Compound	Space group	System	Functional	Remark	Result
BaZr2F10	C2/c	Nd on Ba's site	ML-DFT-HSE06	further charges may be stable; 4f levels left out	(0/+) thermodynamic transition level above the valence band edge 7.19 eV
BaLaAlTiO6	P4mm	Li(i)	an ML model of the study of a defect (r2SCAN, against HSE06's band edges)	further charges may be stable	ΔHf of the defect at EF = E_VBM + Eg/2 in its most favorable growth limit 0.79 eV
SrCu2O3	Cmmm	-	ML-r2SCAN+U	-	shear modulus 52 GPa
NaTlO2(10-14)/BaSnO3(100)	-	-	ML-r2SCAN+rVV10 with HSE06 band edges	-	valence band step from the substrate to the film 0.12 eV
Zr7Rh2S2	Imm2	-	ML-DFT-r2SCAN	-	plasma frequency ωp 2.64 eV
Pd2Ga contact to AlGaN2(10-10)	-	-	ML-r2SCAN with HSE06 band edges	this method failed a lab check	ΦBn 2.20 eV
monolayer h-BN on RhTe2	-	-	ML-r2SCAN+rVV10 with HSE06 band edges	this method failed a lab check	ΦBn 3.83 eV
Lu5Si3 contact to H-terminated diamond(100)	-	-	ML-r2SCAN with HSE06 band edges	this method failed a lab check	ΦBn 4.35 eV
NbIr3 contact to Ge(111)	-	-	ML-r2SCAN with HSE06 band edges	this method failed a lab check	ΦBn 0.63 eV
amorphous SiO2/HfO2 with an oxide layer of 75% Be and 25% Nd	-	-	ML-DFT-r2SCAN	a learned potential made the glass; this method failed a lab check; the HfO2 is largely crystalline	gate threshold voltage shift -0.143 V
TlOsH2Cl8	P-1	-	ML-r2SCAN+rVV10	-	hole effective mass 4.2 m_0
amorphous Zr0.8Ta0.2O2.1 on 4H-SiC	-	-	ML-r2SCAN with hybrid band edges	a learned potential made the glass; this method failed a lab check	conduction band step from the semiconductor to the insulator 0.30 eV
Sc3RuC3	Cmcm	-	ML-DFT-r2SCAN	-	plasma frequency ωp 2.39 eV
InLaTe3	P21/m	(001) surface, from the bulk band edges	ML-DFT-HSE06	-	ionization potential 5.55 eV
C8H7CoN3OS2	P-1	-	ML-r2SCAN+rVV10	-	hole effective mass 9.7 m_0
a-Zr0.57Sr0.43O0.96N0.41	-	-	ML-r2SCAN+rVV10	a learned potential made the glass	dens. 4.90 g/cc
LaAl2Ga14P2C2	P-6m2	-	ML-DFT-r2SCAN	without LO-TO splitting	ω_max(Γ) 582 1/cm
La2PN	Pbca	-	ML-r2SCAN+rVV10	-	CBM effective mass 0.62 m_0
FrRb3Po2I12	I-4m2	(100) facet	ML-r2SCAN+rVV10	-	surface energy 0.16 J/m^2
Sr2Ac3LaS8	Pc	-	ML-DFT-r2SCAN	without LO-TO splitting	ω_max(Γ) 285 1/cm
RhO	I4/mmm	-	ML-DFT-r2SCAN	-	B0 202 GPa
ordered Mg0.5Zn0.5Be2N2	Fdd2	-	ML-DFT-r2SCAN	-	CBM effective mass 0.40 m_0
Zn on ZnO(0001)	-	-	ML-r2SCAN with HSE06 band edges	this method failed a lab check	ΦBn -0.11 eV
K2VTaN4	I-4	-	ML-DFT-r2SCAN	-	hole effective mass 1.15 m_0